Approximate values from a learned model for possibly hypothetical materials (not first-principles results):

AsAlSb2(110) surface (No. 122) by ML-r²SCAN+rVV10 → ionisation energy 4.87 eV
lithium zirconium oxide LiZr2O3 (No. 194), (0001)-oriented surface by ML-r2SCAN → E_vac − EF 1.54 eV